Machine-learning estimates for real and hypothetical materials (not simulated directly)

ML-r²SCAN with HSE06's shift gives melt-quenched amorphous Al-La-Ba-O (cation ratio Al:La:Ba = 58:32:10) (remark: a learned potential made the glass; this method failed a lab check) an estimated Tauc gap of 5.71 eV.